A fitted model's guesses

At the ML-DFT-r2SCAN level, In3Zn2La2 (110) (P-1) shows a specific surface energy of 0.92 J m-2.
According to ML-r2SCAN+rVV10, Ti4Ta3Sc8N12 (221) (Cmc21) has a specific surface energy of 2.32 J m-2.